P4/mmm CoPt(100) on Pnma SrIn2O4(001)
functional: ML-r2SCAN+rVV10
remark: this method failed a lab check
work of separation (WoS): 1.9 J m⁻²